Neural-network predictions for known or invented materials (not first-principles results).

ML-r²SCAN+rVV10 gives P21/c Pd7Se2(10-1) on P-3m1 SnS2(0001) (remark: this method failed a lab check) an ideal work of separation (W_sep) of 0.95 J/m2. ML-r²SCAN+rVV10 predicts that I4/mcm CoSn2(110) on F-43m BN(110) (remark: this method failed a lab check) has an ideal work of separation (W_sep) of 0.71 J/m2. ML-r²SCAN+rVV10 gives a full-Heusler Co₂MnSn(111)/face-centered cubic Al(111) junction (remark: this method failed a lab check) an ideal work of separation (W_sep) of 4.56 J/m2. ML-r²SCAN+rVV10 gives an orthorhombic Sb₂Se₃(101)/tetragonal BaHfN₂(001) junction, lattice match 2 (remark: this method failed a lab check) an ideal work of separation (W_sep) of 0.57 J/m2. ML-r²SCAN+rVV10 predicts that Pm-3m Cu3Au(111) on Pm-3m LaZn(111) (remark: this method failed a lab check) has an ideal work of separation (W_sep) of 2.56 J/m2. ML-r²SCAN+rVV10 gives a cubic SnTe(110)/trigonal MgBr₂(0001) junction, lattice match 2 (remark: this method failed a lab check) an ideal work of separation (W_sep) of 0.21 J/m2. ML-r²SCAN+rVV10 predicts that Im-3m Li(100) on F-43m BN(110) (remark: this method failed a lab check) has an ideal work of separation (W_sep) of 1.13 J/m2. ML-r²SCAN+rVV10 predicts that a tetragonal PbClF(001)/cubic C(111) junction (remark: this method failed a lab check) has an ideal work of separation (W_sep) of 1.14 J/m2. ML-r²SCAN+rVV10 predicts that Fm-3m Ag(111) on P4/nmm LaCuOSe(100) (remark: this method failed a lab check) has an ideal work of separation (W_sep) of 0.94 J/m2. ML-r²SCAN+rVV10 predicts that a cubic BaF₂(111)/cubic TiN(100) junction (remark: this method failed a lab check) has an ideal work of separation (W_sep) of 0.75 J/m2. ML-r²SCAN+rVV10 predicts that a rhombohedral MoS₂(0001)/cubic RhSi(110) junction (remark: this method failed a lab check) has an ideal work of separation (W_sep) of 0.60 J/m2. ML-r²SCAN+rVV10 predicts that a hexagonal NbN(101̄0)/orthorhombic Sr₂Si(100) junction (remark: this method failed a lab check) has an ideal work of separation (W_sep) of 1.17 J/m2. ML-r²SCAN+rVV10 gives an orthorhombic YSi(001)/cubic ZnSe(110) junction (remark: this method failed a lab check) an ideal work of separation (W_sep) of 1.14 J/m2. ML-r²SCAN+rVV10 gives Pbcm CaNb2O4(010) on P63mc GaN(0001)A, fit 3 (remark: this method failed a lab check) an ideal work of separation (W_sep) of 1.82 J/m2. ML-r²SCAN+rVV10 gives a hexagonal TaS₂(0001)/hexagonal Al₅C₃N(0001) junction (remark: this method failed a lab check) an ideal work of separation (W_sep) of 0.77 J/m2. ML-r²SCAN+rVV10 predicts that Cmcm CaAg(010) on P63/mmc K3P(0001) (remark: this method failed a lab check) has an ideal work of separation (W_sep) of 0.44 J/m2.